Machine-learning estimates, not calculations

Task: estimate the ML-HSE06 result for the Al–Mg complex (Al<sub>W</sub>–Mg<sub>W</sub>) in 2H-tungsten diselenide.
Answer: binding energy (positive if they attract) (Al_W(-1) + Mg_W(0) → Al_W–Mg_W(-1)) 0.82 eV

Task: estimate the ML-predicted HSE06 result for As on In's site next to C on O's site in bixbyite In2O3 (Ia-3).
Answer: binding energy (positive if they attract) (As_In(+2) + C_O(+4) → As_In–C_O(+6)) -0.44 eV

Q: What does estimated HSE06 give for the Cu–N complex (Cu<sub>Hf</sub>–N<sub>O</sub>) in ferroelectric orthorhombic hafnium oxide?
A: The binding energy (positive if they attract) (Fermi level at mid-gap) is -0.14 eV.

Q: What does ML-predicted HSE06 give for Zr on Al's site next to interstitial F in theta-Al2O3 (C2/m)?
A: The binding energy (positive if they attract) (Fermi level at the conduction band's bottom) is 0.37 eV.

Q: What does ML-predicted HSE06 give for Y on Ga's site next to a vacancy of O in β-Ga2O3 (C2/m)?
A: The binding energy (positive if they attract) (Fermi level at mid-gap) is 0.21 eV.

Task: estimate the ML-estimated HSE06 result for P on Ge's site next to interstitial Cl in diamond-cubic Ge (Fd-3m).
Answer: binding energy (positive if they attract) (P_Ge(+1) + Cl_i(0) + e⁻ → P_Ge–Cl_i(0)) 0.68 eV

Task: estimate the surrogate HSE06 result for the O–Li complex (O<sub>Si</sub>–Li<sub>i</sub>) in zinc-blende SiGe (atomically ordered alloy).
Answer: binding energy (positive if they attract) (O_Si(-2) + Li_i(+1) → O_Si–Li_i(-1)) 1.54 eV

Q: What does estimated HSE06 give for Ga on Ti's site next to N on O's site in rutile TiO2 (P42/mnm)?
A: The binding energy (positive if they attract) (Ga_Ti(-1) + N_O(+4) → Ga_Ti–N_O(+3)) is 0.7 eV.